Surrogate-model predictions

Calculations on an interstitial Cu atom next to a Se substitutional on O in o-HfO2 [Pca21, No. 29] with estimated DFT-HSE06 yield a binding energy Eb (Se_{O}^{0} + Cu_{i}^{+} -> (Se_{O}-Cu_{i})^{+}, positive = bound) of 0.6 eV.